formula & symmetry & case & functional & remark & result \\
\hline
Fd-3m LuRh2(100) on Fd-3m MgAl2O4(111) & - & - & ML-r²SCAN+rVV10 with HSE06 band edges & this method failed a lab check & electron Schottky barrier 2.21 eV \\
LiLaSn & F-43m & - & ML-r²SCAN, quasi-harmonic to first order & - & direction-averaged linear expansion coefficient α$_{L}$(300 K) computed with the r2SCAN functional 13.6 10⁻⁶/K \\
Rh$_{3}$Te$_{4}$ & C2/m & - & ML-r2SCAN meta-GGA & - & formation energy from the elements -0.41 eV atom⁻¹ \\
IrO$_{4}$Ru & Cmmm & (201) surface plane & ML-r2SCAN meta-GGA & - & work function 5.49 eV \\